Q: What does ML-HSE06 give for MgBe15O16 [R3m]?
A: The predicted band gap E_g is 7.92 eV.